Predictions of a model fitted to DFT

compound, method, conduction offset (film less substrate) [eV]
LaN(100)/ScPO4(100) heterointerface, ML-r2SCAN+rVV10 with HSE06 band edges, -1.43
TiO2(100) [P42/mnm]/TlSbTe2(10-14) heterointerface, ML-r2SCAN+rVV10 with HSE06 band edges, 0.20